Surrogate-model predictions for real and hypothetical materials:

When a (10-14)-oriented Rh2Ru4Pd6V3Nb9 surface (#155) is calculated with ML-r²SCAN, the work function is 4.0 eV. When a (110)-oriented V8Pt surface (#139) is calculated with ML-r²SCAN, the work function is 4.6 eV. We ran ML-r²SCAN+rVV10 on a (001)-oriented Ag5Sb4Te9 surface (#139) and found that its work function is 4.8 eV. When the (110) surface of HfTi2Mo3 (Cmmm) is calculated with ML-PBEsol, the work function is 3.9 eV. We ran ML-r²SCAN on a (001)-oriented Pt2RuSnGa14Mg2 surface (#119) and found that its work function is 4.2 eV. When the (001) surface of ZrAuAs (I4/mmm) is calculated with ML-r²SCAN+rVV10, the work function is 4.8 eV. We ran ML-r²SCAN+rVV10 on the (110) surface of Yb4Bi3 (I-43d) and found that its work function is 3.7 eV. When the (0001) surface of HfTiN2 (R-3m) is calculated with ML-r²SCAN, the work function is 3.8 eV.